Estimated by a model fitted to DFT

formula  symmetry  system  theory  remark  acceptor level (-/0) below E_c [eV]
wurtzite ZnO  P63mc  Be on Zn's site next to K on Zn's site  ML-predicted HSE06  shallow levels aren't counted  1.65